Surrogate-model predictions

ML-estimated r²SCAN+rVV10 run on P6/mmm SrPd5(10-10) on Fm-3m Rh(100) finished: W_sep = 3.64 J m-2
ML-estimated r²SCAN+rVV10 run on RbLaSe2(10-14)/Na4OI2(001) stack finished: W_sep = 0.43 J m-2
ML-estimated r²SCAN+rVV10 run on Fm-3m GeTe(110) on P4/nmm LaCuOSe(102) finished: W_sep = 0.61 J m-2
ML-estimated r²SCAN+rVV10 run on MgH2(101)/cubic GaN(110) stack finished: W_sep = 2.05 J m-2
ML-estimated r²SCAN+rVV10 run on I4/mmm Gd2BiO2(001) on P4/nmm SmSF(001) (remark: this method failed a lab check: work of separation) finished: W_sep = 2.37 J m-2
ML-estimated r²SCAN+rVV10 run on Cr(100)/CaZn2As2(0001) stack (remark: this method failed a lab check: work of separation) finished: W_sep = 2.06 J m-2
ML-estimated r²SCAN+rVV10 run on YNi2(111)/ScSb(100) stack finished: W_sep = 2.02 J m-2
ML-estimated r²SCAN+rVV10 run on HfB2(11-20)/Ag3AsSe3(11-20) stack (remark: this method failed a lab check: work of separation) finished: W_sep = 2 J m-2